crystal, space group, system, method, remark, valence band maximum below the vacuum level [eV]
Cs3WN3, Cc, (010) surface, ML-r2SCAN, -, 1.8
tetragonal Li4SiO4, "P-421c, #114", (110) face, ML-r2SCAN, -, 5.2
monoclinic ReTi12Rb2O29, "P2/m, #10", (001) face, ML-r2SCAN, -, 4.1
tetragonal Mg4KP3, "P4/mmm, #123", (001) face, ML-r2SCAN, -, 2.9
monoclinic P2Te2S, "C2/m, #12", (201) face, ML-r2SCAN+rVV10, -, 5.1
orthorhombic NbSe2I, "Pnma, #62", (100) face, ML-r2SCAN+D4, -, 5.6
MgAlSiN3, Cc, (100) surface, ML-r2SCAN, -, 5.0
monoclinic BiTlAs2S6, "P21, #4", (100) face, ML-r2SCAN+rVV10, -, 5.9
orthorhombic FeScN2, "Pna21, #33", (100) face, ML-r2SCAN, -, 3.6
orthorhombic Ti4PbO9, "Pmmn, #59", (001) face, ML-r2SCAN, -, 6.2
cubic UNiCa2O6, "Fm-3m, #225", (110) face, ML-r2SCAN+U, -, 5.8
cubic YAgSe2, "Fd-3m, #227", (100) face, ML-r2SCAN+rVV10, -, 5.1
orthorhombic ZnGeN2, "Pmc21, #26", (010) face, ML-r2SCAN, -, 5.5
orthorhombic ThCuCsTe3, "Cmcm, #63", (130) face, ML-r2SCAN+rVV10, -, 4.4
triclinic WScO4F, "P-1, #2", (10-1) face, ML-r2SCAN, -, 8.5
tetragonal PbAlAgS4, "I-4, #82", (100) face, ML-r2SCAN, -, 6.2
trigonal Sn2HfBe3N6, "P-3m1, #164", (01-14) face, ML-r2SCAN+rVV10, -, 4.9
trigonal YSbO4, "P-3, #147", (3-2-11) face, ML-r2SCAN, -, 6.7
trigonal Zn2SrP2, "P-3m1, #164", (01-11) face, ML-r2SCAN, -, 3.8
CuGaH3, P63/mmc, (10-11) surface, ML-r2SCAN, -, 5.0
N2OF8, P1, (10-2) surface, ML-r2SCAN+rVV10, -, 9.6
Ag2HgGeSe2S2, Pmn21, (110) surface, ML-r2SCAN+rVV10, -, 5.5
orthorhombic Ni5HfO10C2, "Pnma, #62", (110) face, ML-r2SCAN+U, -, 5.5
rhombohedral ordered CdTe0.8Se0.2, "R3m, #160", (11-20) face, ML-r2SCAN+rVV10, -, 5.6
trigonal Cu2CaSe2, "P-3m1, #164", (0001) face, ML-r2SCAN, -, 4.8
AgZnSiTe3, P21/c, (10-1) surface, ML-r2SCAN, -, 5.3
Mn2SiO5, C2/c, (31-1) surface, ML-r2SCAN, -, 6.5
monoclinic CuGaGe4Se5S2, "P21, #4", (001) face, ML-r2SCAN, -, 5.4
CuNi3AlO5, R3m, (11-20) surface, ML-PBEsol, -, 4.3
monoclinic Mn4Al2Si3Ag6Te16, "Cm, #8", (010) face, ML-r2SCAN+rVV10, -, 5.3
trigonal Ti3Ba8As4O24, "P-3m1, #164", (0001) face, ML-r2SCAN, -, 4.7
orthorhombic CrErO3, "Pnma, #62", (001) face, ML-r2SCAN+U+rVV10, 4f levels left out, 5.2